PtGaTe4 (100) surface (space group C2/m) | ML-r2SCAN+rVV10 | work function Φ 5.04 eV
amorphous Sb–Te–Se (33 at.% Sb, 38 at.% Te and 29 at.% Se) | ML-r2SCAN+rVV10 (remark: a learned potential made the glass) | ΔE_f -0.07 eV/atom
LiSrB9O15 (space group R3c) | ML-r²SCAN | m_h 15.4 m_e
VCo2Pt4 (112) surface (space group Immm) | ML-r²SCAN | adsorption energy of CO calculated with the r²SCAN functional -1.75 eV